Machine-learning estimates, not calculations

Q: What does ML-HSE06 give for a vacancy on the Si sublattice next to Ge at a site normally held by Si in 3C-SiC?
A: The binding energy of the neutral pair is -0.03 eV.

Q: What does ML-HSE06 give for In on Si's site next to a vacancy of Si in zircon, ZrSiO4?
A: The pair binding energy (In_Si(-1) + v_Si(0) → In_Si–v_Si(-1)) is 0.57 eV.

Task: estimate the ML-predicted HSE06 result for a single Be atom replacing Zn paired with a single Ni interstitial at nearest-neighbour distance in zinc-blende ZnSe (F-43m).
Answer: complex binding energy, Be_Zn(0) + Ni_i(+2) → Be_Zn–Ni_i(+2) 0.16 eV

Q: What does estimated HSE06 give for Mo in place of one W atom beside F in place of one Se atom in bulk 2H-WSe2?
A: The fixed-charge binding energy for F_Se(-1) + Mo_W(0) → F_Se–Mo_W(-1) is 0.16 eV.

Q: What does ML-HSE06 give for a complex of S substituting for N and Se at a N site in wurtzite AlN (P63mc)?
A: The binding energy associated with S_N(0) + Se_N(0) → S_N–Se_N(0) is 0.29 eV.

Q: What does estimated HSE06 give for Hf on Zn's site next to Mg on Zn's site in wurtzite ZnO?
A: The binding energy (positive if they attract) (Fermi level at the conduction band's bottom) is 0.02 eV.

Task: estimate the estimated HSE06 result for the nearest-neighbour configuration of the Sn_In substitutional defect and Te on the O sublattice in bixbyite In2O3 (Ia-3).
Answer: charge-conserving binding energy for Sn_In(+1) + Te_O(+6) → Sn_In–Te_O(+7) -1.84 eV

Q: What does ML-estimated HSE06 give for the complex formed by the Li interstitial and the vanadium interstitial in c-Si?
A: The binding energy (positive if bound) for EF at the VBM is -0.48 eV.

Task: estimate the estimated HSE06 result for a nearest-neighbor pair of a vacancy on the As site and Hf in place of one Ga atom in In0.5Ga0.5As, with In and Ga in alternate (001) planes (the real alloy is mostly random).
Answer: fixed-charge binding energy (q = +1) 0.08 eV

Task: estimate the estimated HSE06 result for K at an interstitial site paired with the Ag-on-Ga substitution at nearest-neighbour distance in wurtzite GaN.
Answer: binding energy at E_F = the valence band's top 0.22 eV

Task: estimate the ML-HSE06 result for a nearest-neighbor pair of potassium substituting for indium and cadmium substituting for indium in zinc-blende InP.
Answer: E_B (neutral) 0.52 eV

Task: estimate the ML-HSE06 result for the Si_La-Sr_Al pair in rhombohedral perovskite LaAlO3.
Answer: binding energy when E_F lies at the conduction band's bottom 0.54 eV